Values estimated by a neural network for possibly hypothetical materials (not simulated directly):

| compound | space group | system | method | remark | result |
|---|---|---|---|---|---|
| monoclinic KCa<sub>2</sub>Nb<sub>3</sub>O<sub>10</sub> | P2<sub>1</sub> | substitutional H impurity at the O site, in the growth limit that most favours this defect | ML-r2SCAN with HSE06 band edges | further charges may be stable | formation energy with Fermi level in mid gap -0.7 eV |
| amorphous Bi69Mo31 oxide | - | - | ML-r2SCAN+rVV10 | a learned potential made the glass | formation energy -1.7 eV/atom |
| Hg0.625Zn0.375S0.8125Te0.1875/Zn0.0625Cd0.5Mg0.4375S on InP(001) | - | - | ML-HSE06 + SOC | this method failed a lab check | electron barrier from the first layer into the second 1.1 eV |
| trigonal Li<sub>4</sub>LaTe<sub>4</sub> | P-3m1 | - | ML-DFT (r2SCAN) | - | shear modulus 7 GPa |
| tetragonal Ti<sub>7</sub>MnFeP<sub>29</sub> | P-4 | - | ML-DFT (r2SCAN) | - | bulk modulus 111 GPa |
| SrF<sub>2</sub>(110) [Fm-3m]/Zn<sub>2</sub>SnO<sub>4</sub>(101) [Imma] [spinel (111)] | - | - | ML-r2SCAN+rVV10 with HSE06 band edges | - | valence offset (film less substrate) -3.2 eV |
| β-(Al<sub>x</sub>Ga<sub>1−x</sub>)<sub>2</sub>O<sub>3</sub> (x = 0.375)–β-Al<sub>0.25</sub>In<sub>0.25</sub>Ga<sub>1.5</sub>O<sub>3</sub> heterointerface (substrate: β-Al<sub>0.75</sub>Ga<sub>1.25</sub>O<sub>3</sub>(001)) | - | - | an ML model of a dielectric-dependent hybrid + SOC | this method failed a lab check | hole barrier from the first layer into the second -0.1 eV |
| rhombohedral Sr<sub>2</sub>Pd<sub>6</sub>SnP | R-3m | - | ML-DFT (r2SCAN) | - | plasma frequency 3.1 eV |
| hexagonal La<sub>3</sub>RhSb<sub>5</sub> | P-62m | - | ML-DFT (r2SCAN) | - | estimated band gap 0.0 eV |
| melt-quenched amorphous silicon-selenium (22 at.% Si and 78 at.% Se) | - | - | ML-hybrid DFT (HSE06) | a learned potential made the glass | estimated gap without tail states 2.6 eV |
| PbS(110) [Fm-3m]/AgI(110) [F-43m], coincidence cell 2 | - | - | ML-r2SCAN+rVV10 with HSE06 band edges | - | valence offset (film less substrate) 0.7 eV |
| monoclinic HgMg<sub>2</sub>Te<sub>3</sub> | Cc | temperature: 300 K | ML-r2SCAN+rVV10 | - | isotopically pure lattice thermal conductivity 1.2 W/(m K) |
| triclinic C<sub>28</sub>H<sub>28</sub>P<sub>6</sub> | P-1 | - | ML-DFT (r2SCAN) | without LO-TO splitting | top optical phonon 3083 cm⁻¹ |
| monoclinic Y<sub>7</sub>LuV<sub>8</sub>Se<sub>16</sub>O<sub>8</sub> | C2 | - | ML-DFT (r2SCAN) | - | resistivity at 300 K 181 μΩ cm |
| Pna21 MgGeN2(010) on P4mm BaTiO3(110) | - | - | ML-r2SCAN+rVV10 | this method failed a lab check | work of separation 1.5 J/m² |
| monoclinic Mg<sub>2</sub>TeSe | Cm | substitutional Br impurity at the Se site, in the growth limit that most favours this defect | ML-r2SCAN+rVV10 with HSE06 band edges | further charges may be stable | formation energy with Fermi level in mid gap 0.0 eV |
| trigonal CdNb<sub>3</sub>V<sub>8</sub> | P3m1 | - | ML-DFT (r2SCAN) | - | estimated band gap 0.0 eV |
| hexagonal Ti<sub>5</sub>Ge<sub>3</sub> | P6<sub>3</sub>/mcm | neutral Ti-site vacancy, under titanium-rich conditions | ML-DFT (r2SCAN) | - | defect formation energy 2.3 eV |
| Na0.5Ag0.5SbO3/LaGaO3 on NaTaO3(001) | - | - | an ML model of a dielectric-dependent hybrid + SOC | this method failed a lab check | electron barrier from the first layer into the second 3.6 eV |
| orthorhombic Na<sub>2</sub>HgS<sub>2</sub> (010) | Pbca | - | ML-DFT (r2SCAN) | - | ionization potential 5.1 eV |
| AlInP<sub>2</sub>(112) [P-4m2] [zincblende (110)] with a Ga<sub>2</sub>O<sub>3</sub>(10-11) [R-3c] overlayer | - | - | ML-r2SCAN+rVV10 | this method failed a lab check | work of separation 1.4 J/m² |
| hexagonal CaV<sub>8</sub>Sb<sub>2</sub>Pt<sub>6</sub> (20-21) | P6<sub>3</sub>/mmc | - | ML-BEEF-vdW, on RPBE's structures | - | adsorption energy of CO by BEEF-vdW -1.9 eV |
| Fe7Cu7Ag2 | P4mm | - | ML-DFT (r2SCAN) | - | mean linear thermal expansion at 300 K 15 ppm/K |
| monoclinic Mn<sub>12</sub>SiP<sub>3</sub> | P2<sub>1</sub> | - | ML-DFT (r2SCAN) | - | estimated band gap 0.0 eV |